Task: estimate the ML-r²SCAN with HSE06 band edges result for the Sc vacancy in AgCuSc2CaTeSe4 (space group P-1, #2) (growth conditions giving the lowest defect formation energy) (remark: further charges may be stable).
Answer: formation energy with Fermi level in mid gap 0.57 eV